Estimates for ideal, clean interfaces

{"compound": "Pa-3 CuS2(100) on Pm-3n V3Sn(100)", "method": "ML-estimated r2SCAN+rVV10", "interface separation energy [J/m²]": 3.6}